According to ML-DFT-r2SCAN, orthorhombic ordered CoSb0.5P0.5 (space group Pmmn) has a plasma frequency of 3.71 eV.
At the ML-DFT-r2SCAN level, Ni2Cu2Zn (space group C2/m) shows a plasma frequency of 5.73 eV.